Output of a DFT surrogate for materials that may not exist.

1. Fm3̄m VH₂ (111)/Fm3̄m ScN (100) stack: ML-r2SCAN+rVV10 with HSE06 band edges (remark: this method failed a lab check) barrier height ΦBn 0.0 eV
2. K₂Na₃B₃ (potassium sodium boride) (P3̄, #147): ML-DFT-r2SCAN plasma frequency 3.3 eV
3. a-Zn₀.₇₅W₀.₂₅O₁.₅: ML-r2SCAN with HSE06's shift (remark: a learned potential made the glass; this method failed a lab check) estimated Tauc optical gap 3.7 eV
4. (100) intermetallic InSn₂ surface (C2/m, #12): ML-DFT-r2SCAN workfunction 4.1 eV